Estimated by a model fitted to DFT

When a B-for-La substitution paired with an interstitial Mn atom in hexagonal La2O3 (P-3m1, no. 164) is calculated with estimated hybrid DFT (HSE06) (remark: shallow levels aren't counted), the charge-state transition level (7+/5+) referenced to the VBM is 0.41 eV.

When C on W's site next to Cl on Se's site in 2H-WSe2 (P63/mmc) is calculated with ML-hybrid DFT (HSE06) (remark: shallow levels aren't counted), the acceptor ionization energy (0/-) is 0.52 eV.

When a Ta-for-Zr substitution paired with an interstitial Ni atom in monoclinic O2Zr (P2_1/c, no. 14) is calculated with estimated hybrid DFT (HSE06) (remark: shallow levels aren't counted), the charge-state transition level (2+/+) referenced to the VBM is 2.91 eV.

When a Lu-for-Hf substitution paired with an interstitial N atom in HfO2 (Pca2_1, no. 29) is calculated with ML-hybrid DFT (HSE06) (remark: shallow levels aren't counted), the charge-state transition level (3+/2+) referenced to the VBM is 0.65 eV.

When an O-on-N antisite defect paired with a Sr-for-Si substitution in sinoite (N2OSi2) is calculated with ML-predicted hybrid DFT (HSE06) (remark: shallow levels aren't counted), the acceptor ionization energy (0/-) is 1.63 eV.

When a Zn-for-Y substitution paired with an O interstitial in cubic O3Y2 is calculated with ML-hybrid DFT (HSE06) (remark: shallow levels aren't counted), the acceptor ionization energy (0/-) is 1.45 eV.

We ran ML-predicted hybrid DFT (HSE06) on N on B's site next to interstitial vanadium (V, which isn't a vacancy) in h-BN (P63/mmc) (remark: shallow levels aren't counted) and found that its acceptor ionization energy (0/-) is 4.76 eV.

When a Be-for-C substitution paired with a vanadium-for-C substitution in 4H-CSi is calculated with ML-hybrid DFT (HSE06) (remark: shallow levels aren't counted), the acceptor ionization energy (0/-) is 1.37 eV.